Machine-learning estimates, not calculations

| compound | method | remark | result |
|---|---|---|---|
| cubic Ca(100)/cubic Ir(111) interface | ML-predicted r2SCAN+rVV10 | - | work of separation per unit area 3.09 J m⁻² |
| I4/mmm SrGa4(101) on I-42d AgAlTe2(110) | ML-predicted r2SCAN+rVV10 | this method failed a lab check: work of separation | work of separation per unit area 1.04 J m⁻² |
| NiAl(110)/scheelite-structured CaMoO4(112) interface | ML-predicted r2SCAN+rVV10 | this method failed a lab check: a work of adhesion's change between two substrates | interface separation energy 0.65 J m⁻² |
| γ-Ni(111)/tetragonal VNi3(112) interface | ML-predicted r2SCAN+rVV10 | - | work of separation per unit area 5.43 J m⁻² |